Predictions of a model fitted to DFT for materials that may not exist (not first-principles results)

Calculations on 1L h-BN supported on PdBi₂ with ML-r²SCAN+rVV10 with HSE06 band edges (remark: this method failed a lab check) yield an electron barrier of 2.48 eV.

Calculations on 1L α-In₂Se₃ (octahedral In down) supported on Pd(100) with ML-r²SCAN+rVV10 with HSE06 band edges (remark: this method failed a lab check) yield an electron barrier of -0.15 eV.

Calculations on 1L SnS₂ supported on PdBi₂ with ML-r²SCAN+rVV10 with HSE06 band edges (remark: this method failed a lab check) yield an electron barrier of 0.17 eV.

Calculations on 1L GeS supported on Y(0001) with ML-r²SCAN+rVV10 with HSE06 band edges (remark: this method failed a lab check) yield an electron barrier of 1.15 eV.

Calculations on 1L GeS supported on HfTe₂ with ML-r²SCAN+rVV10 with HSE06 band edges (remark: this method failed a lab check) yield an electron barrier of 1.72 eV.

With ML-r²SCAN+rVV10 with HSE06 band edges, we obtain for 1L SnO supported on TaSe₂ (remark: this method failed a lab check) an electron barrier of 3.06 eV.

With ML-r²SCAN+rVV10 with HSE06 band edges, we obtain for 1L phosphorene supported on Cu₃Au(111) (remark: this method failed a lab check) an electron barrier of 0.45 eV.

Calculations on monolayer PbI2 on Ca2N with ML-r²SCAN+rVV10 with HSE06 band edges (remark: this method failed a lab check) yield an electron barrier of 0.85 eV.